Formula, Functional, Remark, Result
zinc phosphide (001) [P42/nmc] grown on rubidium oxide (111) [Fm-3m], ML-r2SCAN+rVV10 with HSE06 band edges, -, VBO (Zn3P2 relative to Rb2O) 0.97 eV
"tristrontium silicate (110) [P4/ncc] grown on iron(II) oxide (100) [Pnma], coincidence cell 2", ML-r2SCAN+rVV10 with HSE06 band edges, -, VBO (Sr3SiO5 relative to FeO) -1.49 eV
magnesium phosphide (100) [Ia-3] grown on hafnium triselenide (001) [P21/m], ML-r2SCAN+rVV10 with HSE06 band edges, -, VBO (Mg3P2 relative to HfSe3) -0.16 eV
Pnma BaCu2Se2(001) on P-3m1 Li2CeP2(0001), ML-r2SCAN+rVV10 with HSE06 band edges, -, VBO (BaCu2Se2 relative to Li2CeP2) 0.36 eV
"bismuth telluride (0001) [R-3m] grown on AlGaAs2(100) [P-4m2] [zincblende (110)], coincidence cell 2", ML-r2SCAN+rVV10 with HSE06 band edges, -, VBO (Bi2Te3 relative to AlGaAs2) -0.29 eV
barium orthoplumbate (110) [I4/mmm] grown on Mg3NF3(100) [Pm-3m], ML-r2SCAN+rVV10 with HSE06 band edges, -, VBO (Ba2PbO4 relative to Mg3NF3) -0.34 eV
silver sulfate (011) [Fddd] grown on InGaP2(100) [P-4m2] [zincblende (110)], ML-r2SCAN+rVV10 with HSE06 band edges, -, VBO (Ag2SO4 relative to InGaP2) -1.72 eV
indium antimonide (100) [F-43m] grown on zinc oxide (10-10) [P63mc], ML-r2SCAN+rVV10 with HSE06 band edges, -, VBO (InSb relative to ZnO) 2.51 eV
Cu2HgSiTe4(001) [I-42m] grown on barium indate (100) [Ima2], ML-r2SCAN+rVV10 with HSE06 band edges, -, VBO (Cu2HgSiTe4 relative to Ba2In2O5) 0.71 eV
bismuth dioxide (100) [C2/c] grown on Bi2GeO5(100) [Cmc21], ML-r2SCAN+rVV10 with HSE06 band edges, -, VBO (BiO2 relative to Bi2GeO5) 0.42 eV
"CaZn2As2(0001) [P-3m1] grown on magnesium germanium nitride (100) [Pna21], coincidence cell 3", ML-r2SCAN+rVV10 with HSE06 band edges, -, VBO (CaZn2As2 relative to MgGeN2) 1.89 eV
Fm-3m SrTe(100) on I-42d CuGaS2(110), ML-r2SCAN+rVV10 with HSE06 band edges, -, VBO (SrTe relative to CuGaS2) 0.21 eV
lithium orthoniobate (100) [I-43m] grown on KNdTe2(10-14) [R-3m], ML-r2SCAN+rVV10 with HSE06 band edges, 4f levels left out, VBO (Li3NbO4 relative to KNdTe2) -3.46 eV
lanthanum oxychloride (001) [P4/nmm] grown on tin tungstate (010) [Pnna], ML-r2SCAN+rVV10 with HSE06 band edges, -, VBO (LaOCl relative to SnWO4) -2.55 eV
sodium nitrate (0001) [R-3c] grown on RbLaO2(10-14) [R-3m], ML-r2SCAN+rVV10 with HSE06 band edges, -, VBO (NaNO3 relative to RbLaO2) -2.86 eV
Fm-3m MgS(100) on Fd-3m C(111), ML-r2SCAN+rVV10 with HSE06 band edges, -, VBO (MgS relative to C) -1.33 eV
carbon(110) [Fd-3m] grown on gallium oxide (100) [C2/m], ML-r2SCAN+rVV10 with HSE06 band edges, -, VBO (C relative to Ga2O3) 1.98 eV
R-3m CuCrO2(1-102) on P63mc ZnO(11-20), ML-r2SCAN+rVV10 with HSE06 band edges, -, VBO (CuCrO2 relative to ZnO) 1.23 eV
potassium bromide (100) [Fm-3m] grown on palladium diselenide (001) [Pbca], ML-r2SCAN+rVV10 with HSE06 band edges, -, VBO (KBr relative to PdSe2) -1.82 eV
barium magnesium tungstate (110) [Fm-3m] grown on RbTbSe2(10-14) [R-3m], ML-r2SCAN+rVV10 with HSE06 band edges, 4f levels left out, VBO (Ba2MgWO6 relative to RbTbSe2) -2.50 eV
boron nitride (100) [F-43m] grown on Mg3Nb6O11(11-20) [P-3m1], ML-r2SCAN+rVV10 with HSE06 band edges, -, VBO (BN relative to Mg3Nb6O11) -1.80 eV
"distrontium germanide (100) [Pnma] grown on carbon(110) [Fd-3m], coincidence cell 2", ML-r2SCAN+rVV10 with HSE06 band edges, -, VBO (Sr2Ge relative to C) 1.36 eV
ZrCoBi(110) [F-43m] grown on zinc orthostannate (001) [Imma] [spinel (100)], ML-r2SCAN+rVV10 with HSE06 band edges, -, VBO (ZrCoBi relative to Zn2SnO4) 2.37 eV
cesium lead chloride (100) [Pm-3m] grown on nickel bromide (0001) [R-3m], ML-r2SCAN+rVV10 with HSE06 band edges, -, VBO (CsPbCl3 relative to NiBr2) 2.27 eV
copper aluminum diselenide (101) [I-42d] grown on bismuth oxyselenide (101) [I4/mmm], ML-r2SCAN+rVV10 with HSE06 band edges, -, VBO (CuAlSe2 relative to Bi2O2Se) 0.30 eV
magnesium germanide (111) [Fm-3m] grown on hafnium silicate (110) [I41/amd], ML-r2SCAN+rVV10 with HSE06 band edges, -, VBO (Mg2Ge relative to HfSiO4) 5.86 eV
magnesium chloride (0001) [P-3m1] grown on cadmium selenide (110) [F-43m], ML-r2SCAN+rVV10 with HSE06 band edges, -, VBO (MgCl2 relative to CdSe) -2.91 eV
Cs2P3(001) [Fmmm] grown on tin selenide (010) [Cmcm], ML-r2SCAN+rVV10 with HSE06 band edges, -, VBO (Cs2P3 relative to SnSe) 0.62 eV
BaAu2P4(011) [Fddd] grown on zinc oxide (0001)A [P63mc], ML-r2SCAN+rVV10 with HSE06 band edges, -, VBO (BaAu2P4 relative to ZnO) 2.11 eV
barium orthoplumbate (001) [I4/mmm] grown on molybdenum ditelluride (0001) [P63/mmc], ML-r2SCAN+rVV10 with HSE06 band edges, -, VBO (Ba2PbO4 relative to MoTe2) -0.41 eV
"AlInAs2(001) [P-4m2] [zincblende (100)] grown on zirconium silicate (110) [I41/amd], coincidence cell 2", ML-r2SCAN+rVV10 with HSE06 band edges, -, VBO (AlInAs2 relative to ZrSiO4) 4.93 eV
Ba2ZrO4(001) [I4/mmm] grown on magnesium metavanadate (10-1) [C2/m], ML-r2SCAN+rVV10 with HSE06 band edges, -, VBO (Ba2ZrO4 relative to MgV2O6) 1.98 eV